| Crystal | Symmetry | Functional | Result |
|---|---|---|---|
| BaI2 | Pna2_1, #33 | ML-r2SCAN | electronic permittivity by r2SCAN 3.9 |
| Zn2AlAsSe2 | Cmc21 | ML-r2SCAN | electronic permittivity by r2SCAN 6.9 |
| C3H9NO3S | I212121 | ML-r2SCAN | electronic permittivity 2.4 |
| Cr2CaBaO8 | P-3m1, #164 | ML-r2SCAN | electronic permittivity 3.2 |
| Hg3ThTe3 | R-3, #148 | ML-r2SCAN | electronic permittivity 13 |
| NaTl3F6 | Fm-3m | ML-r2SCAN | electronic permittivity by r2SCAN 2.9 |
| Ga5AgSe8 | Pbca, #61 | ML-r2SCAN | electronic permittivity 7.1 |
| Cs3SbO4 | P6_3, #173 | ML-r2SCAN | electronic permittivity by r2SCAN 2.9 |
| RbBiTe2 | R-3m | ML-r2SCAN | electronic permittivity by r2SCAN 10 |
| FeTa3P6O24 | R3, #146 | ML-HSE06, on the structure from r²SCAN+U | electronic permittivity 3.0 |
| V5Mn2SiO15 | Pmc2_1, #26 | ML-HSE06 | electronic permittivity 5.3 |
| SnCaGd2O6 | P2_1/c, #14 | ML-HSE06, on the structure from r²SCAN | electronic permittivity 3.8 |